Estimates, from a fitted model

# ML-estimated average volume per atom [Å³]; ML-estimated enthalpy of formation [eV/atom]
NaU3P4RuPt15: 16.55 -0.71
NaUH3MoO8: 13.09 -2.1
Pa2Rh2O7: 12.27 -2.7
NpAgB: 16.58 -0.18
Np6TlFe2P3O27: 14.74 -2.8